Surrogate-model predictions

ZrO2 [P21/c], vanadium migration by the interstitial mechanism, monoclinic, charge +2 / estimated HSE06 / migration barrier 2.67 eV